Surrogate-model predictions

Task: estimate the ML-estimated r²SCAN+rVV10 result for R-3m B6As(0001) grown on P6_3/mmc LiO(0001).
Answer: work of separation per unit area 5.48 J m-2

Task: estimate the ML-estimated r²SCAN+rVV10 result for Fm-3m Rh(100) grown on Fm-3m Yb(111).
Answer: work of separation per unit area 3.74 J m-2

Q: What does ML-estimated r²SCAN+rVV10 give for Cmcm ScGe2(021) on Cmce BaB2Se6(001) (remark: this method failed a lab check: work of separation)?
A: The work of separation per unit area is 0.44 J m-2.

Q: What does ML-estimated r²SCAN+rVV10 give for Cmcm V2B3(010) grown on R-3m CuGaO2(01-12) (remark: this method failed a lab check: work of separation)?
A: The work of separation per unit area is 2.42 J m-2.

Task: estimate the ML-estimated r²SCAN+rVV10 result for Pm-3m PrMg(111) on P42/mnm MoO2(101).
Answer: work of separation per unit area 3.36 J m-2

Task: estimate the ML-estimated r²SCAN+rVV10 result for P4_2/n Zr3Si(110) grown on Pm-3m NdHg(110).
Answer: work of separation per unit area 2.49 J m-2

Q: What does ML-estimated r²SCAN+rVV10 give for Pm-3m SrHg(100) grown on F-43m CdS(110) (remark: this method failed a lab check: work of separation)?
A: The work of separation per unit area is 1.91 J m-2.

Q: What does ML-estimated r²SCAN+rVV10 give for Pnma SrNbO3(101) on Im-3m W(110)?
A: The work of separation per unit area is 2.89 J m-2.

Task: estimate the ML-estimated r²SCAN+rVV10 result for I4/mmm WSi2(001) grown on Im-3m Fe(110).
Answer: work of separation per unit area 4.2 J m-2

Q: What does ML-estimated r²SCAN+rVV10 give for Pnma Cr3C(010) grown on P4_2/mnm IrO2(100)?
A: The work of separation per unit area is 6.07 J m-2.

Task: estimate the ML-estimated r²SCAN+rVV10 result for Pnma Pd3B(010) grown on R-3 MgPdF6(01-12) (remark: this method failed a lab check: work of separation).
Answer: work of separation per unit area 1.62 J m-2

Q: What does ML-estimated r²SCAN+rVV10 give for Pnma K2SO4(100) on Fm-3m NaCl(110)?
A: The work of separation per unit area is 0.39 J m-2.

Task: estimate the ML-estimated r²SCAN+rVV10 result for I4/mmm Pt2Si(101) grown on I-42d CdSnP2(110) (remark: this method failed a lab check: work of separation).
Answer: work of separation per unit area 1.77 J m-2

Q: What does ML-estimated r²SCAN+rVV10 give for Cmce CoGe2(110) on R-3 La4Ti3O12(01-12) (remark: this method failed a lab check: work of separation)?
A: The work of separation per unit area is 1.01 J m-2.

Q: What does ML-estimated r²SCAN+rVV10 give for Fm-3m PbS(100) on Pm-3m SrZrO3(100)?
A: The work of separation per unit area is 1.33 J m-2.

Task: estimate the ML-estimated r²SCAN+rVV10 result for Fm-3m Al(100) grown on Pnma SrNbO3(101).
Answer: work of separation per unit area 1.94 J m-2

Task: estimate the ML-estimated r²SCAN+rVV10 result for Fm-3m Au(111) grown on P6/mmm NdGa2(0001).
Answer: work of separation per unit area 2.76 J m-2

Task: estimate the ML-estimated r²SCAN+rVV10 result for C2/m CuAl(10-1) grown on P6_3/mmc Cd(0001).
Answer: work of separation per unit area 1.57 J m-2

Task: estimate the ML-estimated r²SCAN+rVV10 result for Pm-3m BaZrO3(100) on R-3c CaCO3(10-14).
Answer: work of separation per unit area 0.91 J m-2

Task: estimate the ML-estimated r²SCAN+rVV10 result for P6_3/mmc Ti3SiC2(0001) grown on Cmcm SrSn(010).
Answer: work of separation per unit area 1.73 J m-2

Task: estimate the ML-estimated r²SCAN+rVV10 result for Im-3m Nb(110) on Pnna BiNbO4(010) (remark: this method failed a lab check: work of separation).
Answer: work of separation per unit area 1.88 J m-2

Q: What does ML-estimated r²SCAN+rVV10 give for Fm-3m Ir(111) grown on Fm-3m Na2S(110) (remark: this method failed a lab check: work of separation)?
A: The work of separation per unit area is 1.31 J m-2.

Q: What does ML-estimated r²SCAN+rVV10 give for Fm-3m Th(111) grown on Fm-3m PtSn2(111)?
A: The work of separation per unit area is 2.23 J m-2.

Q: What does ML-estimated r²SCAN+rVV10 give for P6/mmm TiB2(10-11) grown on I4/mcm KInTe2(110) (remark: this method failed a lab check: work of separation)?
A: The work of separation per unit area is 1.15 J m-2.